- MoRhN (#62): ML-r2SCAN meta-GGA resistivity at 300 K 31.5 μΩ cm